monolayer PtSe2 on Co(10-10); ML-r2SCAN+rVV10 with HSE06 band edges (remark: this method failed a lab check); Schottky barrier Φ_n 1.10 eV
MgZn3Ni6Te4Pd2 in P-4m2, (100) surface; ML-RPBE; RPBE adsorption energy of CH3 0.93 eV